Rough figures, taken from calculations and perturbed at random.

At the approximate r2SCAN+rVV10 with HSE06 band edges level, the electron barrier for Sn(100) bonded to ThO2(111) is 2.46 eV.
As for a ZrOs2/Si(110) stack (remark: this method failed its lab check), the electron barrier with approximate r2SCAN with HSE06 band edges comes out at about 0.4 eV.
Applied to a La3Sn7/GaN(10-10) stack (remark: this method failed its lab check), approximate r2SCAN with HSE06 band edges gives the electron barrier as about 1.4 eV.
Modelling Mo(110) bonded to BaO-terminated BaTiO3(001) (remark: the interface didn't stay intact) with approximate r2SCAN+rVV10 with HSE06 band edges, one finds that the electron barrier is about 0.55 eV.
With approximate r2SCAN with HSE06 band edges, the electron barrier for VIr3 on AlN(000-1) (remark: this method failed its lab check) is 2.68 eV.
